Properties predicted by machine learning for possibly hypothetical materials (not simulated directly).

## PrPt₄ (Immm, No. 71)
ML-DFT (r2SCAN) results
density of states at the Fermi level: 0.62 per eV per atom